These calculated values have been blurred a little, so none is exact

zinc-blende gallium arsenide (space group F-43m, cubic), Mg_Ga-Li_i; approximate HSE06; binding energy E_b for Mg_Ga⁻¹ + Li_i⁺¹ ⇌ (Mg_Ga–Li_i)⁰ (positive = bound) 0.3 eV
rhombohedral lanthanum aluminate (space group R-3c, rhombohedral), Hf_Al-Vac_La; approximate HSE06 (remark: the host may rearrange around Hf_Al–v_La(+2); a lower state of Hf_Al–v_La(+2) may be missing); binding energy E_b for Hf_Al⁺¹ + Vac_La⁺¹ ⇌ (Hf_Al–Vac_La)⁺² (positive = bound) 0.71 eV
baddeleyite-type hafnium oxide, Ca_Hf-Cu_i; approximate HSE06 (remark: the host may rearrange around Ca_Hf(0)); binding energy E_b for neutral defects (positive = bound) 6.17 eV
rutile (titanium dioxide), Al_Ti-F_O; approximate HSE06 (remark: sensitive to the host's soft mode); binding energy E_b for Al_Ti⁰ + F_O⁺¹ ⇌ (Al_Ti–F_O)⁺¹ (positive = bound) 0.54 eV
low quartz (silica), P_Si-H_i; approximate HSE06; binding energy E_b for P_Si⁺¹ + H_i⁻¹ ⇌ (P_Si–H_i)⁰ (positive = bound) 1.78 eV
C (space group Fd-3m), S on C's site next to interstitial C; approximate HSE06 (remark: the host may rearrange around S_C–C_i(-1)); binding energy E_b for S_C⁰ + C_i⁻¹ ⇌ (S_C–C_i)⁻¹ (positive = bound) 5.72 eV
wurtzite AlN (space group P63mc), vacancy of Al next to interstitial H; approximate HSE06 (remark: v_Al can rearrange into a lower defect); binding energy E_b for Vac_Al⁻³ + H_i⁺¹ ⇌ (Vac_Al–H_i)⁻² (positive = bound) 4.5 eV
2H-molybdenum disulfide, Ti_Mo-H_i; approximate HSE06; binding energy E_b for Fermi level at the conduction band minimum (positive = bound) 0.25 eV
beta-gallium oxide, In_Ga-Zn_Ga; approximate HSE06; binding energy E_b for In_Ga⁰ + Zn_Ga⁰ ⇌ (In_Ga–Zn_Ga)⁰ (positive = bound) -0.23 eV
zinc-blende cadmium telluride (space group F-43m, cubic), Ag_Cd-Vac_Te; approximate HSE06; binding energy E_b for Fermi level in the middle of the gap (positive = bound) 0.92 eV
m-zirconia, Hf_Zr-Y_Zr; approximate HSE06; binding energy E_b for Hf_Zr⁰ + Y_Zr⁻¹ ⇌ (Hf_Zr–Y_Zr)⁻¹ (positive = bound) -0.25 eV
cubic indium oxide, Al_In-H_i; approximate HSE06; binding energy E_b for neutral defects (positive = bound) -0.14 eV